Estimates, from a fitted model

# ML-estimated Young's modulus [GPa]; ML-estimated formation enthalpy [eV/atom]; ML-estimated melting temperature T_m [kelvin]; ML-estimated modulus of rigidity [gigapascals]; ML-estimated average atomic volume [Å³]
Gd$_6$Sc$_2$BaTe$_{13}$ 63 -1.61 1650 26.0 31
Ga$_3$YbB$_2$ 138 -0.39 1317 55 14.5
LuGa6IrPd3 144 -0.67 1327 52 15.9
Zr$_4$HfTi$_4$N 148 -0.49 1727 57 18.8
RhSi$_2$ 135 -0.50 1582 49.0 14.7
MnBa 23.2 0.06 975 9.4 34
Ni1.85Ru0.15P 175 -0.53 1423 64 11.4
Hf$_{0.96}$Zr$_{0.04}$C 443 -1.09 4029 191 12.8
WBe$_4$O$_7$ 264 -2.75 1753 104 8.8
B$_2$Sn$_2$O$_7$ 206 -2.25 1570 79 10.5
TiSi$_{1.98}$Ni$_{0.02}$ 270 -0.58 1755 116 14.0
Fe$_{0.9215}$Co$_{0.0285}$O 137 -1.45 1602 51 10.1
In2Sn2O7 (Fd-3m) 225 -1.91 1880 86 11.9
Mo$_2$HfO$_7$ (Pa$\bar{3}$, cubic) 84 -2.49 1724 32.0 16.7
B$_{0.015}$Sn$_{0.02}$Ge$_{0.98}$C$_{1.017}$ 335 0.19 1844 149 12.2
Fe$_{3.5}$Ge$_{0.5}$N$_{0.95}$ 197 -0.10 1314 74 10.8
CuGe$_2$Lu 119 -0.54 1271 46.0 17.6
PtK$_2$O$_3$ 80 -1.26 1187 30.4 15.5
I$_2$W$_2$O$_9$ 75 -1.49 970 29.3 14.9
Sn$_9$Rb$_4$ 22.9 -0.26 768 8.9 38
In$_{0.81}$Hg$_{0.19}$ (I4/mmm, tetragonal) 17.7 -0.05 377 6.5 26
H$_2$Se$_{0.04}$S$_{0.96}$O$_4$ 21.0 -1.23 341 8.3 11.2
V$_3$Ti$_2$C$_4$Si 380 -0.73 2495 155 10.7
Rh$_3$LuC 208 -0.58 1866 80 13.8